orthorhombic Cr₂Se₉ (space group Cmcm, no. 63) / ML-r2SCAN+rVV10 and r2SCAN / total intensity of the IR-active modes: 942 km/mol
rhombohedral Cs₃Ho₂Cl₉ (space group R3̄c, no. 167) / ML-r2SCAN+rVV10 and r2SCAN / total intensity of the IR-active modes: 1668 km/mol
La8Hf4S15O5 (space group R3m) / ML-r2SCAN+rVV10 and r2SCAN / total intensity of the IR-active modes: 21614 km/mol
SrBe2FeH8 (space group P-3m1) / ML-r²SCAN / total intensity of the IR-active modes: 10839 km/mol
triclinic Mo₂(PO₄)₃ (space group P1, no. 1) / ML-r2SCAN+U and HSE06 / total intensity of the IR-active modes: 22767 km/mol
monoclinic Ca₂Ni₃N₈ (space group C2/m, no. 12) / ML-r2SCAN+U / total intensity of the IR-active modes: 10108 km/mol
hexagonal NaMnScO₃ (space group P6̄, no. 174) / ML-r2SCAN+U and HSE06 / total intensity of the IR-active modes: 4037 km/mol
cubic Sr₂Ge₃O₈ (space group P4̄3m, no. 215) / ML-r²SCAN / total intensity of the IR-active modes: 7707 km/mol
rhombohedral SbGeSe₃ (space group R3̄, no. 148) / ML-r2SCAN+rVV10 and r2SCAN / total intensity of the IR-active modes: 1874 km/mol
NaSrBiSe3 (space group C2/m) / ML-r²SCAN / total intensity of the IR-active modes: 1699 km/mol
hexagonal gadolinium indate (GdInO₃) (space group P6₃cm, no. 185) / ML-r²SCAN / total intensity of the IR-active modes: 3592 km/mol
Mg2ZrO4 (space group P4122) / ML-r2SCAN and PBEsol+U / total intensity of the IR-active modes: 5838 km/mol
Bi2VGaO6 (space group P1) / ML-r2SCAN+U and HSE06 / total intensity of the IR-active modes: 10439 km/mol
monoclinic InSe₂ (space group C2/m, no. 12) / ML-r2SCAN+rVV10 and r2SCAN / total intensity of the IR-active modes: 572 km/mol
orthorhombic SrMgZnAs₂ (space group Cmc2₁, no. 36) / ML-r2SCAN+rVV10 and r2SCAN / total intensity of the IR-active modes: 1531 km/mol
triclinic Li₂Si₃Bi₂CO₁₂ (space group P1̄, no. 2) / ML-r²SCAN / total intensity of the IR-active modes: 19416 km/mol